{"compound": "SrF₂(111) (Fm3̄m)/BaMg₂Sb₂(0001) (P3̄m1) interface, lattice match 2", "method": "ML-r2SCAN+rVV10", "remark": "this method failed a lab check", "work of separation per unit area [J/m²]": 0.62}
{"compound": "Fm-3m LaN(100) on P-3m1 CaZn2As2(0001)", "method": "ML-r2SCAN+rVV10", "remark": "this method failed a lab check", "work of separation per unit area [J/m²]": 1.16}
{"compound": "TbMg(100) (Pm3̄m)/SrCO₃(001) (Pnma) interface, lattice match 4", "method": "ML-r2SCAN+rVV10", "remark": "this method failed a lab check", "work of separation per unit area [J/m²]": 0.81}
{"compound": "F-43m CdSe(110) on P63/mmc WB2(0001)", "method": "ML-r2SCAN+rVV10", "remark": "this method failed a lab check", "work of separation per unit area [J/m²]": 2.45}
{"compound": "GaAs(100) (F4̄3m)/Cu₂ZnGeTe₄(001) (I4̄) interface", "method": "ML-r2SCAN+rVV10", "remark": "this method failed a lab check", "work of separation per unit area [J/m²]": 1.59}
{"compound": "I41/amd Sn(110) on Pm-3m Ni3Si(100)", "method": "ML-r2SCAN+rVV10", "remark": "this method failed a lab check", "work of separation per unit area [J/m²]": 3.38}
{"compound": "NbP(001) (I4₁md)/CuGaSe₂(101) (I4̄2d) interface", "method": "ML-r2SCAN+rVV10", "remark": "this method failed a lab check", "work of separation per unit area [J/m²]": 2.45}
{"compound": "LaZn(100) (Pm3̄m)/SrO(100) (Fm3̄m) interface", "method": "ML-r2SCAN+rVV10", "remark": "this method failed a lab check", "work of separation per unit area [J/m²]": 0.96}
{"compound": "P21/c Mg3P2O8(011) on P-3m1 CaI2(0001)", "method": "ML-r2SCAN+rVV10", "remark": "this method failed a lab check", "work of separation per unit area [J/m²]": 0.19}
{"compound": "P-6m2 TaN(11-20) on Pnma SrNbO3(100)", "method": "ML-r2SCAN+rVV10", "remark": "this method failed a lab check", "work of separation per unit area [J/m²]": 3.22}
{"compound": "Cu₃Au(100) (Pm3̄m)/SrMg(111) (Pm3̄m) interface", "method": "ML-r2SCAN+rVV10", "remark": "this method failed a lab check", "work of separation per unit area [J/m²]": 2.44}
{"compound": "NaBr(100) (Fm3̄m)/CaF₂(111) (Fm3̄m) interface", "method": "ML-r2SCAN+rVV10", "remark": "this method failed a lab check", "work of separation per unit area [J/m²]": 0.28}